compound	functional	remark	interface separation energy [J m⁻²]
film of Cu<sub>3</sub>Au(111) on CuGaSe<sub>2</sub>(101)	ML-r²SCAN+rVV10	this method failed a lab check	1.26
film of NaH(100) on Rb<sub>2</sub>O(111)	ML-r²SCAN+rVV10	this method failed a lab check	0.12
film of Ti<sub>2</sub>AlC(0001) on InP(110), fit 2	ML-r²SCAN+rVV10	this method failed a lab check	3.11
film of SrBi<sub>2</sub>Ta<sub>2</sub>O<sub>9</sub>(100) on cubic ZnS(110)	ML-r²SCAN+rVV10	this method failed a lab check	0.96
film of Sn(100) on SrCu<sub>2</sub>O<sub>2</sub>(100)	ML-r²SCAN+rVV10	this method failed a lab check	0.93
film of RuO<sub>2</sub>(110) on InBr(010)	ML-r²SCAN+rVV10	this method failed a lab check	0.98
film of Nd<sub>2</sub>O<sub>2</sub>Se(0001) on Ba<sub>3</sub>V<sub>2</sub>O<sub>8</sub>(0001), fit 3	ML-r²SCAN+rVV10	this method failed a lab check	0.55
P6/mmm LaCu2(10-11) on P4/nmm CaHBr(001)	ML-r²SCAN+rVV10	this method failed a lab check	0.32
film of PbS(100) on CaF<sub>2</sub>(111)	ML-r²SCAN+rVV10	this method failed a lab check	0.34
film of YP(100) on SnSe<sub>2</sub>(0001)	ML-r²SCAN+rVV10	this method failed a lab check	0.60
film of FeRh(100) on LiTl(100)	ML-r²SCAN+rVV10	this method failed a lab check	2.64
film of LaSn<sub>3</sub>(110) on CsBr(110), fit 2	ML-r²SCAN+rVV10	this method failed a lab check	0.44
film of PrOBr(001) on trigonal La<sub>2</sub>O<sub>3</sub>(0001)	ML-r²SCAN+rVV10	this method failed a lab check	0.37
film of ZnIn<sub>2</sub>Se<sub>4</sub>(001) on HfN(100)	ML-r²SCAN+rVV10	this method failed a lab check	1.58
film of NbAs(001) on GdTaO<sub>4</sub>(001)	ML-r²SCAN+rVV10	this method failed a lab check	2.38
film of YB<sub>2</sub>(10-10) on MoSe<sub>2</sub>(0001), fit 2	ML-r²SCAN+rVV10	this method failed a lab check	1.09
film of Mg(10-11) on rhombohedral Al<sub>2</sub>O<sub>3</sub>(0001)	ML-r²SCAN+rVV10	this method failed a lab check	1.41
film of NiGe(001) on Mo<sub>2</sub>N(100)	ML-r²SCAN+rVV10	this method failed a lab check	2.72
R-3m Bi(01-12) on P63/mmc Tb(0001)	ML-r²SCAN+rVV10	this method failed a lab check	2.06
film of NbSe<sub>2</sub>(0001) on HoTe(100)	ML-r²SCAN+rVV10	this method failed a lab check	1.56
P63/mmc CrSb(0001) on P-3m1 SrMg2Sb2(0001)	ML-r²SCAN+rVV10	this method failed a lab check	1.56
film of InGaSb<sub>2</sub>(100) [zincblende (110)] on Ag<sub>2</sub>MoO<sub>4</sub>(110), fit 2	ML-r²SCAN+rVV10	this method failed a lab check	1.06
film of V(110) on BaSnO<sub>3</sub>(100), fit 3	ML-r²SCAN+rVV10	this method failed a lab check	3.66
film of MoSi<sub>2</sub>(001) on KF(100)	ML-r²SCAN+rVV10	this method failed a lab check	0.38